{"formula": "trigonal Al₂WO₆", "sg": "P321, #150", "case": "neutral O vacancy defect (VO), O-rich", "xc": "ML-DFT (r2SCAN)", "formation energy [eV]": 5.9}
{"formula": "orthorhombic LaMg₄Ga₂", "sg": "Cmmm, #65", "case": "neutral Mg vacancy defect (VMg), Mg-rich", "xc": "ML-DFT (r2SCAN)", "formation energy [eV]": 1.0}